Surrogate-model predictions

Within ML-predicted r2SCAN+rVV10, I4/mmm ZrH2(101) on P-62m TaN(10-10) is found to have an interfacial work of separation of 3.4 J/m^2.
SrCN2 (01-12)/SrAu2O4 (110) was studied in ML-predicted r2SCAN+rVV10, where its interfacial work of separation equals 1.3 J/m^2.
Cu (100)/RuAl (110) was studied in ML-predicted r2SCAN+rVV10, where its interfacial work of separation equals 4 J/m^2.
Within ML-predicted r2SCAN+rVV10, Fm-3m CaS(100) on P-3m1 Sm2O2Se(01-11) is found to have an interfacial work of separation of 0.7 J/m^2.
Within ML-predicted r2SCAN+rVV10, Im-3m Ta(110) on C2/m Y2Si2O7(110) (remark: this method failed a lab check: work of separation) is found to have an interfacial work of separation of 1.6 J/m^2.
Within ML-predicted r2SCAN+rVV10, β-Co (110)/Ta2Ni (110) is found to have an interfacial work of separation of 5.2 J/m^2.
Within ML-predicted r2SCAN+rVV10, HfRu (111)/Ge (110) (remark: this method failed a lab check: work of separation) is found to have an interfacial work of separation of 3.8 J/m^2.
Within ML-predicted r2SCAN+rVV10, Fdd2 Ag2O3(010) on P-3m1 HfS2(0001) is found to have an interfacial work of separation of 1 J/m^2.
PdCoO2 (01-12)/BaBiO3 (10-1) was studied in ML-predicted r2SCAN+rVV10 (remark: this method failed a lab check: work of separation), where its interfacial work of separation equals 1.5 J/m^2.
Within ML-predicted r2SCAN+rVV10, MoN (11-20)/monoclinic MoO2 (010) is found to have an interfacial work of separation of 2.5 J/m^2.
Within ML-predicted r2SCAN+rVV10, Th (100)/PaAs2 (001) is found to have an interfacial work of separation of 2.1 J/m^2.
Within ML-predicted r2SCAN+rVV10, HfSiO4 (110)/NiF2 (100) is found to have an interfacial work of separation of 2.2 J/m^2.
AlB2 (0001)/K2PtCl4 (001) was studied in ML-predicted r2SCAN+rVV10 (remark: this method failed a lab check: work of separation), where its interfacial work of separation equals 0.2 J/m^2.
Li (100)/Cu (100) was studied in ML-predicted r2SCAN+rVV10, where its interfacial work of separation equals 2.1 J/m^2.
LaPd3 (111)/MgMoN2 (10-10) was studied in ML-predicted r2SCAN+rVV10 (remark: this method failed a lab check: work of separation), where its interfacial work of separation equals 1.9 J/m^2.
Within ML-predicted r2SCAN+rVV10, Pt2Si3 (0001)/FeNi3 (100) is found to have an interfacial work of separation of 3.7 J/m^2.
Cmcm TaB(111) on Pnma LaYO3(110) was studied in ML-predicted r2SCAN+rVV10 (remark: this method failed a lab check: work of separation), where its interfacial work of separation equals 1.8 J/m^2.
Within ML-predicted r2SCAN+rVV10, A15 W (100)/HfO2 (010) [Pbca] (remark: this method failed a lab check: work of separation) is found to have an interfacial work of separation of 2.9 J/m^2.
Within ML-predicted r2SCAN+rVV10, P-62m Pt2Ge(10-10) on P213 PtAl(100) is found to have an interfacial work of separation of 3.1 J/m^2.
Within ML-predicted r2SCAN+rVV10, Pm-3m CoAl(110) on Pm-3m HfIr3(111) is found to have an interfacial work of separation of 4.7 J/m^2.
Within ML-predicted r2SCAN+rVV10, NdHg (111)/HfC (100) is found to have an interfacial work of separation of 1.7 J/m^2.
Within ML-predicted r2SCAN+rVV10, TiAl (110)/orthorhombic CaSnO3 (001) (remark: this method failed a lab check: work of separation) is found to have an interfacial work of separation of 3.1 J/m^2.
Within ML-predicted r2SCAN+rVV10, HoS (100)/LaSeF (10-14) (remark: this method failed a lab check: work of separation) is found to have an interfacial work of separation of 1.1 J/m^2.
Within ML-predicted r2SCAN+rVV10, CuAu (110)/YB2 (10-11) is found to have an interfacial work of separation of 2.8 J/m^2.